Estimated by a model fitted to DFT

estimated r2SCAN+rVV10 gives P4/mmm K2PtCl4 (001) on a F-43m BeS (110) substrate a work of separation of 0.2 J/m². estimated r2SCAN+rVV10 predicts that Mo(110) on LaGaO3(010) (orthorhombic perovskite structure) (remark: this method failed a lab check: a work of adhesion's change between two substrates) has a work of separation of 2.9 J/m². estimated r2SCAN+rVV10 gives I4/mcm RbN3 (101) on a Pnma BaCu2Se2 (001) substrate a work of separation of 0.7 J/m². estimated r2SCAN+rVV10 gives R32 Ni3Se2 (11-20) on a R-3m MgCN2 (01-12) substrate (remark: this method failed a lab check: work of separation) a work of separation of 0.9 J/m². estimated r2SCAN+rVV10 predicts that Fm-3m TaN(100) on Pm-3m LaPd3(100) has a work of separation of 2.7 J/m². estimated r2SCAN+rVV10 gives P63/mmc Tl (10-10) on a P4/nmm HfSiS (001) substrate a work of separation of 0.5 J/m². estimated r2SCAN+rVV10 gives P212121 BaGeO3 (001) on a Fm-3m MgO (100) substrate a work of separation of 0.7 J/m². estimated r2SCAN+rVV10 predicts that Cmcm Zr3AlN (010) on an Im-3m Mo (100) substrate has a work of separation of 4.6 J/m². estimated r2SCAN+rVV10 gives Pm-3m LaMg (110) on a Fd-3m ZnAl2O4 (110) substrate (remark: this method failed a lab check: work of separation) a work of separation of 2.1 J/m². estimated r2SCAN+rVV10 gives Pm-3m YMg (110) on an I4/mcm Pt3Ge (211) substrate a work of separation of 4.1 J/m². estimated r2SCAN+rVV10 predicts that Pm-3m PaIr3 (111) on a Pm-3m BaZrO3 (100) substrate (remark: this method failed a lab check: work of separation) has a work of separation of 1.9 J/m². estimated r2SCAN+rVV10 predicts that Ni (111)/Hf-ended aluminium diboride-structured HfB2 (0001) (remark: this method has passed no lab check, and failed one on pairs that react) has a work of separation of 5.4 J/m². estimated r2SCAN+rVV10 gives P6/mmm SrPd5 (10-10) on an I41/amd TaBO4 (110) substrate (remark: this method failed a lab check: work of separation) a work of separation of 1.5 J/m². estimated r2SCAN+rVV10 predicts that P21/m HfTe3 (001) on a F-43m CdS (100) substrate (remark: this method failed a lab check: work of separation) has a work of separation of 0.3 J/m². estimated r2SCAN+rVV10 gives Pm-3m SmRh(111) on Fd-3m LiGa(111) a work of separation of 2.1 J/m². estimated r2SCAN+rVV10 gives Im-3m W (111) on a R-3m CdCl2 (0001) substrate (remark: this method failed a lab check: work of separation) a work of separation of 0.5 J/m². estimated r2SCAN+rVV10 gives Pm-3m ThTe (110) on a P63/mmc Tc (0001) substrate a work of separation of 2.9 J/m². estimated r2SCAN+rVV10 predicts that Fm-3m Au (100) on a R-3m Sr3P2O8 (01-12) substrate (remark: this method failed a lab check: work of separation) has a work of separation of 0.7 J/m². estimated r2SCAN+rVV10 gives Ca (001)/rutile-structured MgF2 (101) (remark: this method failed a lab check: a work of adhesion's change between two substrates) a work of separation of 0.6 J/m². estimated r2SCAN+rVV10 gives Pt (001)/δ-MoN-structured MoN (10−11) (remark: this method has passed no lab check, and failed one on pairs that react) a work of separation of 3.7 J/m². estimated r2SCAN+rVV10 gives I4/mcm Hf2Ge (211) on a Fm-3m Ir (110) substrate a work of separation of 5 J/m². estimated r2SCAN+rVV10 gives P63/mmc Ho(0001) on R-3c Ti2O3(11-20) a work of separation of 2.7 J/m². estimated r2SCAN+rVV10 gives P4/mmm FePt (101) on an I41/amd Mo2N (101) substrate a work of separation of 4.2 J/m². estimated r2SCAN+rVV10 predicts that I4/mmm In (101) on a Pnma TiSi (110) substrate has a work of separation of 1.6 J/m². estimated r2SCAN+rVV10 predicts that Im-3m Mo (111) on a F-43m ZnTe (111)B substrate (remark: this method failed a lab check: work of separation) has a work of separation of 2.2 J/m². estimated r2SCAN+rVV10 gives P4/nmm LaCuOS (102) on a F-43m AlAs (100) substrate a work of separation of 1.3 J/m². estimated r2SCAN+rVV10 predicts that Fd-3m Ag2MoO4 (110) on a R-3m RbNdS2 (10-14) substrate has a work of separation of 1 J/m². estimated r2SCAN+rVV10 gives P-62m Pd2Si (10-10) on a P-3m1 HfTe2 (0001) substrate a work of separation of 0.9 J/m². estimated r2SCAN+rVV10 predicts that P-4m2 Si3Ge (112) [diamond structure (110)] on a R3c BiAlO3 (11-20) substrate has a work of separation of 2.6 J/m². estimated r2SCAN+rVV10 predicts that P63/mmc Cd (10-10) on a P-6m2 WC (10-11) substrate has a work of separation of 2.4 J/m². estimated r2SCAN+rVV10 gives Immm Nb3B4 (001) on an I-42d AgInSe2 (101) substrate (remark: this method failed a lab check: work of separation) a work of separation of 2.4 J/m². estimated r2SCAN+rVV10 gives R-3 MgTiO3 (01-12) on a Pna21 MgSiN2 (010) substrate a work of separation of 3.4 J/m².